# Output of a DFT surrogate (not calculations)

When Y$_5$As$_3$Se (11$\bar{2}$2) (P6$_3$/mcm, hexagonal) is calculated with ML-r2SCAN, the E$_{vac}$ − E$_F$ is 3.2 eV.
When Ba$_3$Pd$_2$Ag (10$\bar{1}$1) (R$\bar{3}$c, rhombohedral) is calculated with ML-r2SCAN, the E$_{vac}$ − E$_F$ is 2.2 eV.
We ran ML-r2SCAN on ScRhGa (100) (Pnma, orthorhombic) and found that its E$_{vac}$ − E$_F$ is 3.1 eV.
We ran ML-r2SCAN on the (100) surface of Ni8Pt2Zn (C2/m) and found that its E$_{vac}$ − E$_F$ is 4.7 eV.